Machine-learning estimates, not calculations

## HfSi (001)/Pt$_2$Si$_3$ (0001)
estimated r2SCAN+rVV10 results
separation work: 3.1 J/m2

## WC (10-10)/PrMg (100)
estimated r2SCAN+rVV10 results
separation work: 3.9 J/m2